Calculated results with some random noise added

We ran approximate r2SCAN on mobile interstitial S in the 0 charge state in quartz-type GeO2 and found that its energy barrier for diffusion (excluding formation) (along [0 0 1]) is 1.15 eV.

We ran approximate r2SCAN on interstitial Ti diffusion in GaN (P63mc) (wurtzite, charge +2, unpaired electrons: 2) (remark: If the spin changes on the way, to 0 unpaired electrons, the barrier in r2SCAN could be as low as 1.26 eV; If the spin changes on the way, to 0 unpaired electrons, the barrier in HSE06 could be as low as 1.52 eV) and found that its energy barrier for diffusion (excluding formation) (within the (0 0 1) plane) is 2 eV.

When the -4 state of Ca_Sc with a neighbouring V_Sc in Sc2O3 (Ia-3) (bixbyite) is calculated with approximate HSE06 (remark: The guest and the vacancy have formal charges of one sign, so they may repel, and be kept together only by the definition), the diffusion barrier (in all three dimensions) is 2.46 eV.

We ran approximate HSE06 on N migration by the vacancy mechanism in BeO (P63mc) (wurtzite, on O's site, paired with a vacancy of O, charge +1) and found that its migration barrier (within the (0 0 1) plane) is 2.54 eV.

When As on interstitial sites in charge state +1 in Ge (Fd-3m) (diamond-cubic) is calculated with approximate r2SCAN, the migration energy (in all three dimensions) is 0.19 eV.

We ran approximate r2SCAN on migration of interstitial He in LiTaO3 (R3c) (rhombohedral, charge 0) and found that its migration barrier (in all three dimensions) is 0.93 eV.

When H migration by the interstitial mechanism in ZrSiO4 (I41/amd) (zircon-type, charge -1) is calculated with approximate HSE06, the energy barrier for diffusion (excluding formation) (in all three dimensions) is 0.8 eV.

We ran approximate HSE06 on interstitial N, q = -3 in hexagonal La2O3 and found that its hopping barrier for long-range diffusion (within the (0 0 1) plane) is 0.84 eV.

We ran approximate r2SCAN on interstitially diffusing Ag in charge state +1 in SiC (4H) and found that its hopping barrier for long-range diffusion (within the (0 0 1) plane) is 0.28 eV.

When Al migration by the interstitial mechanism in GaAs (F-43m) (zinc-blende, charge +1) is calculated with approximate HSE06, the long-range migration barrier (in all three dimensions) is 1.28 eV.

We ran approximate HSE06 on the interstitial In atom with charge +3 in Al2O3 (corundum) and found that its migration barrier (in all three dimensions) is 3.3 eV.

When interstitially diffusing Ag in charge state +1 in SiGe (ordered zinc-blende) is calculated with approximate HSE06, the kinetic barrier to long-range diffusion (in all three dimensions) is 0.34 eV.